Compound, Space group, Functional, Remark, "κL,min [W/m-K]"
orthorhombic MgH9C4O6, Pbca, ML-r2SCAN+rVV10, -, 1.51
Co5Ni3Pt7, P4/mmm, ML-r2SCAN, "probably metallic, and in good metals electrons carry most of the heat", 0.99
rhombohedral Al2(SiN2)3, R-3c, ML-r2SCAN, -, 2.87
monoclinic YbSc7Ga8Sn12, C2/m, ML-r2SCAN, "probably metallic, and in good metals electrons carry most of the heat", 0.623
tetragonal Lu2HfTa6B18, P4mm, ML-r2SCAN, "probably metallic, and in good metals electrons carry most of the heat", 1.89
tetragonal Li2UO4, I4/mmm, ML-r2SCAN, -, 1.09
rhombohedral Cd3Al2Se6, R3, ML-r2SCAN, -, 0.444
Mg2SnGe, P63/mmc, ML-r2SCAN, "probably metallic, and in good metals electrons carry most of the heat", 0.604
tetragonal Ca3Ag2Zn, P4/mmm, ML-r2SCAN, "probably metallic, and in good metals electrons carry most of the heat", 0.496
monoclinic Nd4Bi2SbSe, P2/m, ML-r2SCAN+rVV10, "probably metallic, and in good metals electrons carry most of the heat", 0.455
Ti2PtPdAu2W2, P-4m2, ML-r2SCAN, "probably metallic, and in good metals electrons carry most of the heat", 0.764
monoclinic Y3Sn4Al7, C2/m, ML-r2SCAN, "probably metallic, and in good metals electrons carry most of the heat", 0.644